compound & symmetry & method & predicted energy band gap [eV] \\
\hline
SrKF$_6$ & R$\bar{3}$, no. 148 & ML-HSE06 hybrid DFT & 3.22 \\
Gd2MgIrO6 & P21/c & ML-HSE06 hybrid DFT & 1.49 \\
Ru$_4$GaAlTiTa & I$\bar{4}$3m, no. 217 & ML-HSE06 hybrid DFT & 0.00 \\
ScSbS$_3$ & C2/c, no. 15 & ML-HSE06+D3 & 2.05 \\
Hf$_2$K$_2$Se$_5$ & Cmc2$_1$, no. 36 & ML-GW (G0W0 from r²SCAN) & 2.22 \\
PdBaOTe & Pnma, no. 62 & ML-HSE06 hybrid DFT & 1.20 \\
Ca2BiTaO6 & R-3 & ML-HSE06 hybrid DFT & 3.76 \\
Mg$_2$SrF$_6$ & Cmce, no. 64 & ML-HSE06 hybrid DFT & 9.08 \\
Ni$_2$AgTl$_3$F$_8$ & P$\bar{3}$m1, no. 164 & ML-HSE06 hybrid DFT & 4.32 \\
Hg$_2$B$_2$S$_5$ & C2, no. 5 & ML-DD-r²SCANH with spin-orbit coupling & 2.66 \\
Pt$_2$Hg$_4$Cr$_2$Zn$_2$O$_7$ & Pmmm, no. 47 & ML-HSE06 hybrid DFT & 0.00 \\
Pb$_3$Mn$_3$Ti$_6$O$_{20}$ & Cmmm, no. 65 & ML-GW (G0W0 from HSE06) & 1.61 \\
LiBiTe2 & Fd-3m & ML-HSE06 hybrid DFT & 1.74 \\
PbAgKCl$_4$ & Imma, no. 74 & ML-HSE06 hybrid DFT & 4.21 \\
Al$_6$Cd$_4$O$_{13}$ & I$\bar{4}$3m, no. 217 & ML-HSE06 hybrid DFT & 4.00 \\
ZnHgCs$_2$Cl$_6$ & I4/mmm, no. 139 & ML-GW (G0W0 from r²SCAN) & 3.08 \\